Properties predicted by machine learning for materials that may not exist.

Compound; Space group; Theory; Vibrational free energy F_vib at T = 298 K [meV atom⁻¹]
Li2CdZrO4; Pmn21; ML-r²SCAN; 38
Zn2Al3BiO8; R-3m; ML-r²SCAN+U; 51
RaB2O4; R3c; ML-r²SCAN; 72
Bi4O3(GaO3)2; P21/c; ML-r²SCAN; 12